Estimates from a network trained on simulations for materials that may not exist (not calculations):

ML InSe in contact with Ca2N
functional: ML-r2SCAN+rVV10 with HSE06 band edges
remark: this method failed a lab check
electron barrier: 0.37 eV

ML GaTe in contact with Pb (100)
functional: ML-r2SCAN+rVV10 with HSE06 band edges
remark: this method failed a lab check
electron barrier: 0.49 eV